Rough figures, taken from calculations and perturbed at random.

For the pair binding energy for neutral pair from neutral constituents (isolated defects minus complex) of Al(Ti)-La(Sr) in antiferrodistortive strontium titanate (remark: sensitive to the host's soft mode; the perfect host can distort, which the reference lacks), approximate HSE06 hybrid DFT yields 2.6 eV.
When Si on Hf's site next to interstitial Li in monoclinic HfO2 (P21/c) is treated with approximate HSE06 hybrid DFT, the pair binding energy for neutral pair from neutral constituents (isolated defects minus complex) is about 1.61 eV.
The pair binding energy for neutral pair from neutral constituents (isolated defects minus complex) for Ga(Si)-Fe(i) in Si (silicon), according to approximate HSE06 hybrid DFT, is 1.2 eV.
For Cu(Zn)-v(O) in ZnO (zinc oxide), the pair binding energy for neutral pair from neutral constituents (isolated defects minus complex) at the approximate HSE06 hybrid DFT level of theory is 0.3 eV.
In the approximate HSE06 hybrid DFT description of Na(Sn)-Y(Sn) in α-tin monoxide (P4/nmm), the pair binding energy for neutral pair from neutral constituents (isolated defects minus complex) is about 0.87 eV.
Note on Si(Y)-Zr(Y) in cubic yttrium oxide (Ia-3): pair binding energy for neutral pair from neutral constituents (isolated defects minus complex) with approximate HSE06 hybrid DFT is 0.99 eV.
Question: For Si(As)-v(As) in cubic boron arsenide (F-43m) (remark: Si_As–v_As(0) can rearrange into a lower defect; v_As(0) can rearrange into a lower defect), what is the pair binding energy for neutral pair from neutral constituents (isolated defects minus complex) in approximate HSE06 hybrid DFT? Answer: 1.24 eV.
